compound & space group & system & functional & remark & result \\
\hline
Ta5GeRu3Pt3 & No. 156 & - & ML-DFT (r2SCAN) & - & E_f -0.46 eV atom⁻¹ \\
Bi6As5Pd9 & P1 & - & ML-PBEsol + SOC & - & intrinsic resistivity at 300 K 69 micro-ohm cm \\
Ru3Ga on an a-Al2O3 substrate, with 4.5 interfacial O atoms per nm² & - & - & ML-DFT (r2SCAN) & a learned potential made the glass & W_sep (unrelaxed) 1.92 J m⁻² \\
Ga(C2Br2N9)2·4H2O & No. 14 & - & ML-hybrid DFT (HSE06) & - & predicted energy gap 1.92 eV \\
AgSr(10-11) surface & No. 194 & - & ML-r2SCAN+rVV10 & - & E_vac − EF 2.68 eV \\
LiF (100) [Fm-3m] on K3AuO (110) [Pm-3m] & - & - & ML-r2SCAN+rVV10 with HSE06 band edges & - & valence-band offset (LiF minus K3AuO) -5.71 eV \\
BIT (Bi4Ti3O12) & No. 7 & chlorine in an interstitial position, in the growth regime where the defect forms most readily & ML-r2SCAN with HSE06 band edges & further charges may be stable & defect formation energy at mid-gap 3.56 eV \\
V2Ga5 on Cd2SeTe(110) & - & - & ML-r2SCAN with HSE06 band edges & this method failed a lab check & n-SBH -0.07 eV \\
monolayer h-BN on Co(10-10) & - & - & ML-r2SCAN+rVV10 with HSE06 band edges & this method failed a lab check & n-SBH 2.43 eV \\
Ta2CoZn2O8 & No. 15 & - & ML-r2SCAN+U, with HSE06's ε∞ & - & static εr 16.9 \\
CoBeFr4Cl12 & No. 160 & - & ML-r2SCAN+U+rVV10 & without LO-TO splitting & highest-frequency Γ mode without LO–TO splitting 495 cm^-1 \\
CsNaGeO3 & Pmm2 & - & ML-r2SCAN+rVV10, averaged at 300 K & - & average effective mass of holes 5.0 m₀ \\
Eu2Nd6Cs9F33 & No. 65 & - & ML-DFT (r2SCAN) & - & CBM effective mass 46 m₀ \\
Ag3TeS3(001) surface & No. 11 & - & ML-r2SCAN+rVV10 & - & surface energy γ 0.37 J m⁻² \\
Ga3AgCu4La2 & No. 115 & - & ML-DFT (r2SCAN) & - & E_f -0.37 eV atom⁻¹ \\
film of Si (111) [Fd-3m] on SnTe (100) [Fm-3m] & - & - & ML-r2SCAN+rVV10 & this method failed a lab check & interface separation energy 1.39 J m⁻² \\
LaPt5 on Si(111) & - & - & ML-DFT (r2SCAN) & - & interfacial energy σ -0.90 J m⁻² \\
Fm-3m HfN(100) on P-3m1 TiS2(0001) & - & - & ML-r2SCAN+rVV10 with HSE06 band edges & this method failed a lab check & n-SBH 0.21 eV \\
PbSr3Se4 & No. 217 & - & ML-r2SCAN+rVV10 & - & CBM effective mass 0.39 m₀ \\
Nb3Pb on amorphous HfSiO4 with 7 O/nm² between them & - & - & ML-DFT (r2SCAN) & a learned potential made the glass & W_sep (unrelaxed) 1.38 J m⁻² \\
In & I4/mmm & dilute S solute & ML-DFT (r2SCAN) & - & dissolution energy from the elemental solute 0.11 eV \\
NiCu5Cr5V3S20(001) surface & No. 123 & - & ML-RPBE & - & adsorption energy of OOH calculated with the RPBE functional 3.97 eV \\
KI2(001) surface & No. 139 & - & ML-DFT (r2SCAN) & - & ΔE_ads(CO) at the r²SCAN level -0.18 eV \\
Zn0.75Mg0.25O/AlN heterojunction on ZnO(10−10) & - & - & ML-HSE06 + SOC & this method failed a lab check & conduction-band offset (AlN minus Mg0.25Zn0.75O) 1.20 eV \\